Estimates, from a fitted model

# ML-estimated band gap [eV]; ML-estimated bulk modulus B [GPa]; ML-estimated Debye temperature Θ_D [K]
Hf0.8Ti1.2O4, 3.5 176 543
Sn3AsO4F3, 3.4 24.7 227
Li₀.₁₉Zn₀.₈Ge₁.₂Ga₀.₈₁N₃ (P6₃mc), 3.1 167 585
RbK₀.₁Ag₄.₉P₂S₈, 2.5 38.1 197
Cu₂ZnSn₀.₆₉Ge₀.₃₁S₄, 1.6 74 319
NaRuP6, 1.2 70 425
Ba₀.₁₇Sr₁.₈₃ZnWO₆, 3.7 140 364
SrZrS1.2Se1.8 (Pnma), 1.6 65 262